Estimates, from a fitted model

Table. ML-estimated fundamental gap [electron volts].
NaCuZrSe3 (Cmcm, #63): 1.0
Ca3Hf2Cu3Se2S8: 1.5
LiAl0.6In0.4Te2: 2.2
Cs2AgBiBr0.38I5.62: 1.9
Zn0.8Au0.2S2: 1.9
CsNaIn2Se4: 2.5
Na0.5Ge0.85Si0.15Pb1.75S4: 2.1
Zn0.15Mn0.85Ga2Se4: 2.5